MoSi2-type OsAl2(001) with a monoclinic TaAs2(20-1) overlayer, coincidence cell 2 was studied in ML-r2SCAN+rVV10 (remark: this method failed a lab check), where its work of separation equals 2.4 J m⁻².

Within ML-r²SCAN, the (321) surface of Nb6BeSn (space group Pm-3) is found to have a vacuum work function of 3.8 eV.

Zr3SnO8 (space group Cmm2) was studied in ML-r2SCAN+U, where its compression modulus equals 201 GPa.

a (110)-oriented Ca2HfTiGe2O10 surface (space group P-1, triclinic) (from the bulk band edges) was studied in ML-r²SCAN, where its ionization potential equals 7.4 eV.